Predictions of a model fitted to DFT for known or invented materials:

amorphous Ni-Zr-P (43 at.% Zr and 13 at.% P, balance Ni) was studied in ML-r2SCAN (remark: a learned potential made the glass), where its energy of formation ΔEf equals -0.58 eV atom⁻¹. Within ML-r2SCAN+rVV10, amorphous aluminum strontium hafnium oxide (Al0.58Sr0.33Hf0.09O1.38) (remark: a learned potential made the glass) is found to have an energy of formation ΔEf of -3.32 eV atom⁻¹. Within ML-r2SCAN, amorphous Fe-Co-P (27 at.% Co and 18 at.% P, balance Fe) (remark: a learned potential made the glass) is found to have an energy of formation ΔEf of -0.10 eV atom⁻¹. amorphous Si21Hf26C30H23 at 1.835 g/cm³ was studied in ML-r2SCAN+rVV10 (remark: a learned potential made the glass), where its energy of formation ΔEf equals -0.30 eV atom⁻¹. Within ML-r2SCAN+rVV10, amorphous Sb52Ge31Zr17 oxide (remark: a learned potential made the glass) is found to have an energy of formation ΔEf of -1.86 eV atom⁻¹. Within ML-r2SCAN+rVV10, amorphous Sn-Se-Te (37 at.% Se and 12 at.% Te, balance Sn) (remark: a learned potential made the glass) is found to have an energy of formation ΔEf of -0.20 eV atom⁻¹. Within ML-r2SCAN+rVV10, amorphous In68K32 oxide (remark: a learned potential made the glass) is found to have an energy of formation ΔEf of -1.79 eV atom⁻¹. amorphous silicon scandium oxide (Si0.52Sc0.48O1.76) was studied in ML-r2SCAN+rVV10 (remark: a learned potential made the glass), where its energy of formation ΔEf equals -3.33 eV atom⁻¹. Within ML-r2SCAN+rVV10, amorphous Se-Ag-S (34 at.% Ag and 17 at.% S, balance Se) (remark: a learned potential made the glass) is found to have an energy of formation ΔEf of 0.03 eV atom⁻¹. Within ML-r2SCAN+rVV10, amorphous C-S-H (42 at.% S and 8 at.% H, balance C, 1.971 g/cc) (remark: a learned potential made the glass) is found to have an energy of formation ΔEf of 0.24 eV atom⁻¹. Within ML-r2SCAN+rVV10, amorphous zirconium lanthanum silicon hafnium oxide (Zr0.64La0.17Si0.14Hf0.05O1.915) (remark: a learned potential made the glass) is found to have an energy of formation ΔEf of -3.61 eV atom⁻¹. amorphous SiHfON (29.2 at.% Si, 6.4 at.% Hf, 50.9 at.% O and 13.5 at.% N) was studied in ML-r2SCAN+rVV10 (remark: a learned potential made the glass), where its energy of formation ΔEf equals -2.61 eV atom⁻¹. Within ML-r2SCAN+rVV10, amorphous Si61Sc39 at 2.481 g/cm³ (remark: a learned potential made the glass) is found to have an energy of formation ΔEf of -0.32 eV atom⁻¹. Within ML-r2SCAN+rVV10, amorphous SiAlON (25.5 at.% Si, 13.7 at.% Al, 38.9 at.% O and 21.9 at.% N) (remark: a learned potential made the glass) is found to have an energy of formation ΔEf of -2.27 eV atom⁻¹. Within ML-r2SCAN+rVV10, amorphous Hf79Ge17Mg4 oxynitride with 15% N (remark: a learned potential made the glass) is found to have an energy of formation ΔEf of -3.07 eV atom⁻¹. Within ML-r2SCAN+rVV10, amorphous aluminum silicon boron strontium oxide (Al0.39Si0.26B0.24Sr0.11O1.575) (remark: a learned potential made the glass) is found to have an energy of formation ΔEf of -3.02 eV atom⁻¹. Within ML-r2SCAN+rVV10, amorphous tin indium silicon gallium oxide (Sn0.38In0.31Si0.27Ga0.04O1.825) (remark: a learned potential made the glass) is found to have an energy of formation ΔEf of -2.08 eV atom⁻¹. Within ML-r2SCAN+rVV10, amorphous Sb-Ge-Se (37 at.% Ge and 21 at.% Se, balance Sb) (remark: a learned potential made the glass) is found to have an energy of formation ΔEf of 0.06 eV atom⁻¹. amorphous C-H-W-Si (18 at.% H, 17 at.% W and 6 at.% Si, balance C, 2.562 g/cc) was studied in ML-r2SCAN+rVV10 (remark: a learned potential made the glass), where its energy of formation ΔEf equals 0.35 eV atom⁻¹. amorphous silicon barium aluminum phosphorus oxide (Si0.54Ba0.21Al0.17P0.08O1.745) was studied in ML-r2SCAN+rVV10 (remark: a learned potential made the glass), where its energy of formation ΔEf equals -3.09 eV atom⁻¹. amorphous ZrAlON (25.9 at.% Zr, 12.8 at.% Al, 41.7 at.% O and 19.6 at.% N) was studied in ML-r2SCAN+rVV10 (remark: a learned potential made the glass), where its energy of formation ΔEf equals -2.84 eV atom⁻¹. amorphous B98Ta2 oxide was studied in ML-r2SCAN+rVV10 (remark: a learned potential made the glass), where its energy of formation ΔEf equals -2.59 eV atom⁻¹. amorphous Ge35S17Si22Se26 was studied in ML-r2SCAN+rVV10 (remark: a learned potential made the glass), where its energy of formation ΔEf equals -0.16 eV atom⁻¹. Within ML-r2SCAN+rVV10, amorphous hafnium titanium tantalum niobium oxide (Hf0.57Ti0.2Ta0.12Nb0.11O2.115) (remark: a learned potential made the glass) is found to have an energy of formation ΔEf of -3.46 eV atom⁻¹.